Neural-network predictions (not calculations).

We ran ML-r2SCAN+U on a learned potential's paths on Cu migration by the vacancy mechanism in Cu2MnO4 (space group I41/acd) (charge: 2, path: the easiest) and found that its migration barrier is 1.0 eV.

We ran ML-r2SCAN+rVV10 on a-Ge–As (16 at.% Ge and 84 at.% As) (remark: a learned potential made the glass) and found that its Young's modulus is 32 GPa.

When Y6Li2N7 (space group R-3m, #166) is calculated with ML-PBEsol, the resistivity at 300 K is 78 μΩ cm.

When a V_Ga center in Ga3S4 (space group P1, #1) is calculated with ML-HSE06 (remark: further charges may be stable), the transition level above valence band (0/-1) is 0.8 eV.

We ran ML-RPBE on an Au2V4C2N(01-12) slab (space group P-3m1, #164) and found that its adsorption energy of N by RPBE is -0.7 eV.

When a-Ge–Sb–Se–S (21 at.% Ge, 16 at.% Sb, 11 at.% Se and 52 at.% S) is calculated with ML-r2SCAN+D3 (remark: a learned potential made the glass), the predicted gap without tail states is 2.1 eV.

When Cmcm CaAg(010) on P63/mmc NiSb(10-10) is calculated with ML-r2SCAN+rVV10 (remark: this method failed a lab check), the work of separation is 1.7 J/m².

When a single In ↔ Te site swap in InTe5 (space group P-1, #2) (charge: 0) is calculated with ML-r2SCAN, the energy to exchange two nearby atoms is 0.6 eV.

When a ZnGa8Sb7Rh24(102) slab (space group P-4m2, #115) is calculated with ML-RPBE, the adsorption energy of COOH by RPBE is -0.9 eV.

We ran ML-r2SCAN on GaInZnSeS3 (space group P1, #1) and found that its formation energy is -0.8 eV per atom.

When CuNiYSb2 (space group Cmm2, #35) is calculated with ML-r2SCAN, the predicted band gap is 0.0 eV.

When a H_i center in Ga5La3O12 (space group Ia-3d, #230) is calculated with an ML model of the study of a defect (r2SCAN, against HSE06's band edges) (remark: further charges may be stable), the defect's formation energy in mid-gap, under the growth that favours it is 0.4 eV.

When SnAgY2 (space group Amm2, #38) is calculated with ML-r2SCAN, the shear modulus is 38 GPa.

When TlSc2C (space group P6_3/mmc, #194) is calculated with ML-r2SCAN, the formation energy is -0.6 eV per atom.

When interstitial H in MgCdTe2 (space group R3m) is calculated with an ML model of the study of a defect (r2SCAN, against HSE06's band edges) (remark: further charges may be stable), the defect's formation energy in mid-gap, under the growth that favours it is 2.0 eV.

When a-Al0.7La0.3O1.09N0.27 on top of GaN is calculated with ML-r2SCAN with hybrid band edges (remark: a learned potential made the glass; this method failed a lab check), the electron barrier is 1.9 eV.